Estimates, from a fitted model

Columns: ML-estimated band gap [eV]; ML-estimated bulk modulus K [GPa]; ML-estimated coefficient of thermal conductivity [W/(m K)]; ML-estimated enthalpy of formation [eV/atom]; ML-estimated θ_D [K]
K2Hg3Se4 | 1.86, 24.0, 0.427, -0.67, 137
K2Dy2As2Se9 | 1.63, 24.2, 0.83, -1.07, 178
RbBa2Nb3O10 | 3.26, 91, 1.64, -3.05, 383
Ca2SrN2 | 2.37, 69, 3.49, -0.89, 381
EuFe$_2$Bi$_4$Se$_9$ (europium iron bismuth selenide) | 0.49, 39.6, 0.73, -0.57, 170
BaHgS1.97O0.03 | 1.94, 40.4, 0.53, -1.35, 189
Rb$_2$Zn$_3$Te$_4$ (rubidium zinc telluride) | 2.59, 23.2, 0.87, -0.83, 162
LiRuFe$_2$H$_7$ (lithium ruthenium iron hydride) | 2.35, 75, 4.63, -0.10, 510
Y$_5$BP$_6$S$_{24}$ | 3.02, 36.3, 1.78, -1.09, 278
CsZr$_{1.53}$W$_{0.47}$O$_6$ (cesium zirconium tungsten oxide) | 3.67, 100, 1.45, -2.93, 354
Tl$_2$VAgS$_4$ (thallium vanadium silver sulfide) | 1.59, 27.6, 0.453, -0.54, 156
In$_{0.67}$Ga$_{0.33}$As (indium gallium arsenide) | 0.61, 63, 8.2, -0.32, 265
Pb$_3$As$_2$Se$_{7.92}$S$_{0.08}$ | 1.17, 27.6, 0.53, -0.28, 151
rhombohedral Rh$_{1.8}$Al$_{1.2}$Se$_8$ (rhodium aluminum selenide) (#148) | 0.98, 61, 1.94, -0.55, 256
Y$_2$S$_2$ZrN$_2$ | 2.13, 108, 4.37, -2.15, 399
ZnAg2(PS3)2 | 2.65, 34.9, 0.71, -0.41, 231
Ag$_6$Ge$_4$Pb$_4$O$_{15}$ | 2.58, 64, 0.96, -1.17, 212
cubic KSrBr$_2$F (#221) | 6.71, 26.8, 0.97, -2.77, 204
tetragonal Sr$_{0.6}$Cd$_{1.4}$MnGe$_2$S$_6$O (#113) | 2.91, 48.2, 1.00, -1.01, 251
tetragonal BBr (#137) | 4.65, 13.5, 7.6, -0.33, 183
Ag$_{1.9}$Tl$_{0.1}$S (silver thallium sulfide) | 1.14, 54, 0.258, -0.12, 152
AlZn2CuO4 (I-42m) | 2.32, 137, 5.1, -2.05, 420
AsCuSe$_{1.96}$S$_{0.04}$O$_7$ | 3.01, 35.3, 2.06, -1.02, 314
Sr$_2$GeS$_4$ | 3.11, 39.0, 1.34, -1.64, 255
Mg2Ge0.02Sn0.98Se4 | 1.76, 42.5, 1.25, -1.01, 242
BaCe$_2$Co$_{0.8}$Zn$_{0.2}$S$_5$ | 1.49, 61, 0.85, -2.04, 267
NaNb$_3$(BiO$_3$)$_4$ | 3.05, 89, 1.10, -2.09, 323
MgMnO6Sm2 | 2.42, 164, 2.70, -3.18, 479
K$_2$Cd$_{0.2}$Hg$_{2.8}$Si$_2$S$_8$ | 2.87, 26.1, 0.55, -0.80, 186
P$_{0.84}$Te$_{0.16}$ | 1.08, 25.4, 3.74, -0.04, 249
In$_2$Te$_{0.4}$Se$_{2.6}$ | 1.56, 25.3, 0.95, -0.60, 165
KTe$_4$Cd$_2$Ga | 1.58, 22.7, 0.73, -0.63, 148